Estimated by a model fitted to DFT

InGaZnO4 (IGZO) in P2/m, No. 10, complex formed by an interstitial F atom and a Sr-on-Zn substitution, an ordered alloy / surrogate HSE06 / pairing energy (energy released on pairing) for (Sr_Zn-F_i)^1- from Sr_Zn^0 + F_i^1- 0.65 eV
GaAs (gallium(III) arsenide), complex formed by an interstitial Cr atom and an O-on-As substitution / surrogate HSE06 / pairing energy (energy released on pairing) for (O_As-Cr_i)^1+ from O_As^1+ + Cr_i^0 0.93 eV
low quartz (silicon dioxide), complex formed by an interstitial Na atom and a missing Si atom / ML-HSE06 / pairing energy (energy released on pairing) for Fermi energy at the conduction band edge 3.38 eV
wurtzite BeO in P63mc, B on Be's site next to Zr on Be's site / ML-predicted HSE06 / pairing energy (energy released on pairing) for (B_Be-Zr_Be)^1- from B_Be^1- + Zr_Be^0 2.11 eV
HfSiO4 in I41/amd, Sn on Hf's site next to a vacancy of Si / surrogate HSE06 / pairing energy (energy released on pairing) for (Sn_Hf-V_Si)^6- from Sn_Hf^2- + V_Si^4- -1.68 eV
HfO2 in Pca21, P on O's site next to W on Hf's site / ML-predicted HSE06 / pairing energy (energy released on pairing) for (P_O-W_Hf)^7- from P_O^1- + W_Hf^6- -0.33 eV
zinc-blende GaSb in F-43m, vacancy of Ga next to interstitial Mn / estimated HSE06 / pairing energy (energy released on pairing) for (V_Ga-Mn_i)^2- from V_Ga^3- + Mn_i^1+ 1.38 eV
Si (silicon), complex formed by an interstitial Co atom and a substitutional N impurity / ML-HSE06 / pairing energy (energy released on pairing) for neutral pair from neutral constituents 1.74 eV
zinc-blende InP in F-43m, P on In's site next to interstitial Be / estimated HSE06 / pairing energy (energy released on pairing) for (P_In-Be_i)^2+ from P_In^0 + Be_i^2+ 1.26 eV
β-silicon nitride, complex formed by an interstitial H atom and a Zr-on-Si substitution / estimated HSE06 / pairing energy (energy released on pairing) for (Zr_Si-H_i)^1+ from Zr_Si^0 + H_i^1+ 0.31 eV
HfZrO4 (HZO) in Pc, No. 7, complex formed by a missing Zr atom and a Mg-on-Hf substitution, an ordered alloy / estimated HSE06 / pairing energy (energy released on pairing) for (Mg_Hf-V_Zr)^3- from Mg_Hf^2- + V_Zr^1- 0.24 eV
diamond-cubic Ge in Fd-3m, Al on Ge's site next to interstitial Na / estimated HSE06 / pairing energy (energy released on pairing) for Fermi energy at the valence band edge 0.38 eV
CdTe (cadmium telluride), complex formed by an interstitial N atom and a missing Te atom / ML-estimated HSE06 / pairing energy (energy released on pairing) for Fermi energy at the valence band edge 0.42 eV
beta-Ga2O3 in C2/m, Mo on Ga's site next to interstitial Li / surrogate HSE06 / pairing energy (energy released on pairing) for Fermi energy at the conduction band edge 0.08 eV
BN (boron nitride) in F-43m, No. 216, complex formed by a missing N atom and a Ca-on-B substitution / surrogate HSE06 / pairing energy (energy released on pairing) for (Ca_B-V_N)^2- from Ca_B^1- + V_N^1- 3.04 eV
AlN (aluminum nitride), complex formed by an As-on-N substitution and an As-on-N substitution / ML-estimated HSE06 / pairing energy (energy released on pairing) for (As_N-As_N)^0 from As_N^0 + As_N^0 0.03 eV